Machine-learning estimates, not calculations

Compound  Functional  Remark  Ideal work of separation [J/m^2]
Pt(111)/WSi-terminated W5Si3-type W5Si3(110)  ML-predicted r²SCAN+rVV10  this method has passed no lab check, and failed one on pairs that react  5.15
face-centered cubic Pt(111) on top of cubic NbC(100)  ML-predicted r²SCAN+rVV10  -  3.22